These calculated values have been blurred a little, so none is exact.

The value we adopt for the approximate HSE06 with spin–orbit coupling valence band discontinuity ΔE_v (positive if higher in Zn₀.₆₈₇₅Cd₀.₃₁₂₅Se) of ZnCdSe (Zn fraction 0.6875)/Zn₀.₈₇₅Cd₀.₁₂₅S₀.₇₅Te₀.₂₅ on a (001) GaAs substrate is -0.3 eV.
For Al0.375Ga0.625N/Al0.1875Ga0.8125N on GaN(0001) (remark: this method failed a lab check: barrier for holes), approximate HSE06 with spin–orbit coupling gives the valence band discontinuity ΔE_v (positive if higher in Al₀.₃₇₅Ga₀.₆₂₅N) as about -0.14 eV.
System: In₀.₇₅Al₀.₂₅As₀.₅₆₂₅P₀.₄₃₇₅/InAlAs (In fraction 0.625) on a (001) InP substrate; functional: approximate HSE06 with spin–orbit coupling; valence band discontinuity ΔE_v (positive if higher in In₀.₇₅Al₀.₂₅As₀.₅₆₂₅P₀.₄₃₇₅): -0.05 eV.
Note that the approximate HSE06 with spin–orbit coupling valence band discontinuity ΔE_v (positive if higher in AlP) for AlP/ZnSSe (Se fraction 0.0625) on a (110) AlP substrate is about 0.55 eV.
The valence band discontinuity ΔE_v (positive if higher in In₀.₅₆₂₅Ga₀.₄₃₇₅As) obtained with approximate HSE06 with spin–orbit coupling for InGaAs (In fraction 0.5625)/InGaAs (In fraction 0.875) on a (001) InP substrate is about -0.17 eV.
With approximate dielectric-dependent hybrid with spin–orbit coupling, the valence band discontinuity ΔE_v (positive if higher in LaAl₀.₇₅Ga₀.₂₅O₃) for LaAl₀.₇₅Ga₀.₂₅O₃/PbTiO₃ on a (001) LaAl₀.₇₅Ga₀.₂₅O₃ substrate is -1.5 eV.
According to approximate HSE06 with spin–orbit coupling, the valence band discontinuity ΔE_v (positive if higher in AlSb) for AlSb/In₀.₁₂₅Ga₀.₈₇₅As₀.₂₅Sb₀.₇₅ on a (001) InAs substrate equals about -0.4 eV.
With exchange and correlation described by approximate dielectric-dependent hybrid with spin–orbit coupling, the valence band discontinuity ΔE_v (positive if higher in Y₀.₅Bi₀.₅GaO₃) for Y0.5Bi0.5GaO3/SrSnO3 on PbTiO3(001) is 1.64 eV.
Applied to AlAs/In0.375Al0.625P on AlAs(110), approximate HSE06 with spin–orbit coupling gives the valence band discontinuity ΔE_v (positive if higher in AlAs) as about 0.17 eV.
